Surrogate-model predictions

calcium (111) bonded to Mo-terminated rhombohedral MoB2-structured molybdenum diboride (0001) / ML-r2SCAN+rVV10 (remark: this method has passed no lab check, and failed one on pairs that react) / ideal work of separation 2.23 J/m^2
SrNbO$_{3}$ (101)/YPd$_{3}$ (100) interface / ML-r2SCAN+rVV10 / ideal work of separation 2.66 J/m^2
zirconium (0001) bonded to tantalum nitride (001) (rock salt type) / ML-r2SCAN+rVV10 (remark: this method has passed no lab check, and failed one on pairs that react) / ideal work of separation 3.26 J/m^2
calcium magnesium nitride (0001)/osmium diantimonide (010) interface / ML-r2SCAN+rVV10 / ideal work of separation 0.68 J/m^2
zirconium nitride (100)/strontium titanate (110) interface / ML-r2SCAN+rVV10 (remark: this method failed a lab check: work of separation) / ideal work of separation 1.83 J/m^2
titanium nitride (001) bonded to B-terminated aluminium diboride-structured vanadium diboride (0001) / ML-r2SCAN+rVV10 (remark: this method has passed no lab check, and failed one on pairs that react) / ideal work of separation 2.61 J/m^2
SrSn (010)/MnIr (110) interface / ML-r2SCAN+rVV10 / ideal work of separation 1.94 J/m^2
Fd-3m YNi2(111) on Pnma ThS2(001) / ML-r2SCAN+rVV10 (remark: this method failed a lab check: work of separation) / ideal work of separation 2.2 J/m^2
platinum ditelluride (0001)/rhombohedral alumina (0001) interface / ML-r2SCAN+rVV10 (remark: this method failed a lab check: work of separation) / ideal work of separation 0.49 J/m^2
SrAg$_{5}$ (10$\bar{1}$0)/calcium peroxide (001) interface / ML-r2SCAN+rVV10 (remark: this method failed a lab check: work of separation) / ideal work of separation 2.78 J/m^2
Im-3m Na(110) on Pm-3m TbMg(111) / ML-r2SCAN+rVV10 / ideal work of separation 0.88 J/m^2
Ta$_{2}$Se (001)/tungsten trioxide (001) interface / ML-r2SCAN+rVV10 (remark: this method failed a lab check: work of separation) / ideal work of separation 0.38 J/m^2
niobium (100)/titanium hydride (112) interface / ML-r2SCAN+rVV10 / ideal work of separation 2.77 J/m^2
NiAl(110) on W5Si3(101) (W5Si3 structure) / ML-r2SCAN+rVV10 (remark: this method has passed no lab check, and failed one on pairs that react) / ideal work of separation 3.45 J/m^2
potassium phosphide (10$\bar{1}$0)/rhodium(III) oxide (100) interface / ML-r2SCAN+rVV10 / ideal work of separation 0.91 J/m^2
silver molybdate (110)/hexagonal boron nitride (0001) interface / ML-r2SCAN+rVV10 / ideal work of separation 0.41 J/m^2